Properties predicted by machine learning for real and hypothetical materials (not simulated directly).

When glassy As40Sb45Se15 is calculated with ML-r2SCAN+D3 (remark: a learned potential made the glass), the formation energy E_f is 0.02 eV per atom.
When glassy As17Se83 is calculated with ML-r2SCAN+D3 (remark: a learned potential made the glass), the formation energy E_f is 0.05 eV per atom.
We ran ML-r2SCAN+D3 on amorphous As23Ga6Te59Se12 (remark: a learned potential made the glass) and found that its formation energy E_f is 0.03 eV per atom.
When glassy Sr0.66Si0.34O0.909N0.287 is calculated with ML-r²SCAN (remark: a learned potential made the glass), the formation energy E_f is -2.59 eV per atom.
When amorphous Si82Y14La4 oxynitride with 23% N is calculated with ML-r²SCAN (remark: a learned potential made the glass), the formation energy E_f is -2.57 eV per atom.
When glassy Si0.6Y0.26La0.14O1.377N0.282 is calculated with ML-r²SCAN (remark: a learned potential made the glass), the formation energy E_f is -2.93 eV per atom.
We ran ML-r²SCAN on glassy (SiO2)0.615(Y2O3)0.282(SrO)0.103 (remark: a learned potential made the glass) and found that its formation energy E_f is -3.37 eV per atom.
We ran ML-r²SCAN on glassy (SiO2)0.459(SrO)0.448(Ta2O5)0.093 (remark: a learned potential made the glass) and found that its formation energy E_f is -3.13 eV per atom.
When amorphous Sb7Si5Te64Se24 is calculated with ML-r2SCAN+D3 (remark: a learned potential made the glass), the formation energy E_f is 0.02 eV per atom.
When glassy Ge52As14S34 is calculated with ML-r2SCAN+D3 (remark: a learned potential made the glass), the formation energy E_f is -0.06 eV per atom.
When glassy Ge30Si39S31 is calculated with ML-r2SCAN+D3 (remark: a learned potential made the glass), the formation energy E_f is -0.21 eV per atom.
When glassy As19Sb13Te8S60 is calculated with ML-r2SCAN+D3 (remark: a learned potential made the glass), the formation energy E_f is -0.06 eV per atom.